Al4C2OS [I-4, tetragonal], point defect Li_Al
functional: an ML model of the study of a defect (r2SCAN, against HSE06's band edges)
remark: further charges may be stable
mid-gap defect formation energy in the most favourable chemical-potential limit: 4.21 eV

Nb5Si3 on 3C-SiC(001)
functional: ML-r2SCAN with HSE06 band edges
remark: this method failed a lab check
Schottky barrier to the conduction band: 0.44 eV

Zr2CuAl2 [C2/m, monoclinic]
functional: ML-r2SCAN meta-GGA
electrical resistivity at 300 K: 49 uOhm cm

hexagonal LaGa2(10-11)/trigonal BaMg2Bi2(10-11) contact
functional: ML-r2SCAN+rVV10 with HSE06 band edges
remark: this method failed a lab check
Schottky barrier to the conduction band: 0.40 eV

Ba5Ag4Sn5Au6Se20 [I222, orthorhombic]
functional: ML-HSE06 hybrid DFT
estimated electronic band gap: 1.43 eV

YPd3S4 [Pm-3n, cubic]
functional: ML-r2SCAN meta-GGA
remark: without LO-TO splitting
highest optical phonon frequency at Γ: 364 cm^-1

CuY2O2(PO4) [C2/m], (13-1) surface
functional: ML-r2SCAN meta-GGA
specific surface energy: 0.84 J/m^2

Si/Al0.6875Ga0.3125As0.125P0.875 on a (001) ZnS substrate
functional: ML-HSE06 with spin–orbit coupling
remark: this method failed a lab check
conduction band step from Si to Al0.6875Ga0.3125As0.125P0.875: 0.16 eV

amorphous silicon-tellurium (18 at.% Si and 82 at.% Te)
functional: an ML model of a learned potential
ρ_mass: 4.97 g/cm^3

ML α-In2Se3 (octahedral In down)/Sc(0001) interface
functional: ML-r2SCAN+rVV10
work of separation without relaxation: 6.59 J/m^2

ML MoS2/Sb(0001) interface
functional: ML-r2SCAN+rVV10
work of separation without relaxation: 0.26 J/m^2

BaCoSeS6 [C2, monoclinic]
functional: ML-HSE06 hybrid DFT
high-frequency dielectric constant: 6.95

tetragonal CdAs2(100) grown on rhombohedral CaSnO3(10-14), coincidence cell 3
functional: ML-r2SCAN+rVV10 with HSE06 band edges
valence band step from CaSnO3 to CdAs2: 3.21 eV

Ti2Al8Ni2Ag3Sn2Ge3 [R-3m, rhombohedral]
functional: ML-r2SCAN meta-GGA
Drude plasma frequency: 3.49 eV

C16H28N2O10PdSe4 [P-1, triclinic]
functional: ML-r2SCAN+rVV10
electron effective mass: 6.0 m_0

a-Sn22.9In8.3Hf3.5O65.3
functional: ML-r2SCAN+rVV10
remark: a learned potential made the glass
mass density ρm: 6.95 g/cm^3